Neural-network predictions for real and hypothetical materials (not simulated directly)

We ran ML-DFT-r2SCAN on a (110)-oriented surface of Pt5Cu2Sn (space group Pbam, No. 55) and found that its surface energy γ is 1.61 J m-2. When YMo6Ga6 (space group Immm, No. 71) is calculated with ML-DFT-r2SCAN, the predicted bandgap is 0.00 eV. When LiAgI2 (space group P3m1, No. 156) is calculated with ML-DFT-HSE06, the predicted bandgap is 3.40 eV. We ran ML-DFT-r2SCAN on Zn in Pt at 600 K and found that its Gibbs free energy of grain boundary segregation is 0.01 eV. When the In0.3125Ga0.6875As0.25Sb0.75–Cd0.3125Mg0.6875Se0.875Te0.125 heterointerface, strained to Zn0.125Cd0.875Se (001) is calculated with ML-HSE06 + SOC (remark: this method failed a lab check), the conduction band step from In0.3125Ga0.6875As0.25Sb0.75 to Cd0.3125Mg0.6875Se0.875Te0.125 is 0.31 eV. We ran ML-DFT-HSE06 on a (101)-oriented surface of CsPbCl3 (space group Pnma, No. 62) (from the bulk band edges) and found that its ionization potential is 6.29 eV. We ran ML-DFT-r2SCAN on Sc6N5H (space group C2/m, No. 12) and found that its modulus of elasticity in shear is 147 GPa. We ran ML-HSE06 + SOC on Hg0.6875Zn0.1875Mg0.125S0.0625Te0.9375/InSb on CdTe(110) (remark: this method failed a lab check) and found that its conduction band step from Hg0.6875Zn0.1875Mg0.125S0.0625Te0.9375 to InSb is 0.26 eV. We ran ML-DFT-r2SCAN on 48.2MgO-34.1ZrO2-10.6Ta2O5-7.1Sc2O3 glass (mol%) (remark: a learned potential made the glass) and found that its static dielectric constant is 18.3. When LiGdTe2O8 (space group C2/c, No. 15) is calculated with ML-DFT-r2SCAN, the formation energy from the elements is -1.83 eV/atom. We ran ML-r²SCAN+rVV10 on Cs2HfSn2PdPb (space group P3m1, No. 156) (remark: without LO-TO splitting) and found that its maximum zone-center phonon frequency (no LO-TO splitting) is 196 1/cm. When a WRh3 contact on Ga2AsP(110) is calculated with ML-DFT-r2SCAN, the interfacial energy is 0.57 J m-2. We ran ML-r²SCAN+rVV10 on CsCuCl3 (space group C2/m, No. 12) and found that its effective mass of a hole (m*h) is 4.6 m_e. When carbon vacancy hopping in Nb3VZnC3 (space group P-6m2, No. 187) (path: the easiest) is calculated with ML-r²SCAN on a learned potential's paths, the migration barrier Em is 2.96 eV. We ran ML-r²SCAN+rVV10 on Co2GeS5 (space group P63/mmc, No. 194) and found that its formation energy from the elements is -0.35 eV/atom. We ran ML-DFT-r2SCAN on the largely disordered ReTl–ZrO2 interface (remark: a learned potential made the glass) and found that its unrelaxed W_sep is 0.61 J m-2.